Predictions of a model fitted to DFT for materials that may not exist (not simulated directly).

ML-r²SCAN+rVV10 run on chalcopyrite MgGeP2(110)/trigonal SrSb2O6(10-12) stack (remark: this method failed a lab check) finished: ideal work of separation = 1.46 J/m2
ML-r²SCAN run on monoclinic copper scandium fluoride (CuScF5) (space group C2/c) finished: static dielectric constant κ = 8.2
ML-HSE run on monoclinic GeO9Sr3V2 (space group C2) finished: ε∞ = 4.93
ML-r²SCAN+U run on YNiNpO6 (space group P-31c) finished: CBM effective mass = 29 m_0
ML-r²SCAN run on Tc-doped Ru at 900 K finished: intergranular segregation free energy = -0.10 eV
ML-r²SCAN run on tetragonal lanthanum tin silicide (La2SnSi2) (space group P4/mbm), (221) surface finished: E_surf = 0.80 J/m2
ML-r²SCAN+rVV10 run on orthorhombic radium tungsten oxide (Ra2WO5) (space group Pnma) finished: predicted band gap = 3.25 eV
ML-r²SCAN+rVV10 with HSE06 band edges run on monolayer PdS2 on a Co(10-10) electrode (remark: this method failed a lab check) finished: electron injection barrier = 0.88 eV
ML-HSE run on glassy AlGeON (29.7 at.% Al, 11 at.% Ge, 45.1 at.% O and 14.2 at.% N) (remark: a learned potential made the glass) finished: predicted band gap including tail states = 3.91 eV
an ML model of a dielectric-dependent hybrid with spin–orbit coupling run on PbSnO3/CaZrO3 interface, strained to KTaO3 (001) (remark: this method failed a lab check) finished: barrier height for electrons going from the first layer to the second layer = 2.16 eV
ML-r²SCAN+rVV10 run on glassy zinc indium tin tungsten oxide (In/(Zn+In+Sn+W) = 0.31, Sn/(Zn+In+Sn+W) = 0.2, W/(Zn+In+Sn+W) = 0.05) (remark: a learned potential made the glass) finished: mass density (ρ) = 6.45 g/cm^3
ML-r²SCAN with HSE06's shift run on amorphous Si74B13Li13 oxide (remark: a learned potential made the glass; this method failed a lab check) finished: predicted Tauc optical gap = 7.58 eV
ML-r²SCAN with HSE06 band edges run on MoN/ZnO(000-1) contact (remark: this method failed a lab check) finished: electron injection barrier = 0.54 eV
ML-r²SCAN+rVV10 run on RuAl(110)/TiB(101) (FeB type) (remark: this method failed a lab check) finished: ideal work of separation = 4.26 J/m2
ML-RPBE run on orthorhombic intermetallic ScRhRu (space group Cmcm), (101) surface finished: E_ads of OH (RPBE) = -1.22 eV
ML-r²SCAN+rVV10 run on orthorhombic Bi2O5Tc (space group Aem2), Bi/Tc site exchange, charge: 0 finished: E_f (close antisite pair) = 2.59 eV